Estimated by a model fitted to DFT

* Sr2TiO4(001) (K2NiF4 structure) covered by Pt3Sn(111): ML-predicted r²SCAN+rVV10 (remark: this method failed a lab check: a work of adhesion's change between two substrates) work of separation 1 J/m²
* I4/mcm TiSb2(110) on P-3m1 ZrS2(0001): ML-predicted r²SCAN+rVV10 (remark: this method failed a lab check: work of separation) work of separation 0.6 J/m²